formula, symmetry, system, method, remark, (0/-) charge transition level above the VBM [eV]
hexagonal indium monoselenide, P6₃/mmc, nitrogen-for-selenium substitution, ML-r²SCAN+rVV10 with HSE06 band edges, further charges may be stable, 0.34
Y₃Ga₅O₁₂ garnet, -, magnesium-for-yttrium substitution, ML-DD-RSH-CAM, further charges may be stable, 2.19
tetragonal copper aluminum disulfide, I-42d, copper vacancy, ML-DFT-HSE06, further charges may be stable, 0.18
stannite-type CuZn₂InSe₄, -, antisite copper on the zinc sublattice, ML-r²SCAN with HSE06 band edges, further charges may be stable, 0.51